Sn7BaS8 in R3 / ML-HSE06, on the structure from r2SCAN+rVV10 / HSE06 electronic dielectric constant: 8.8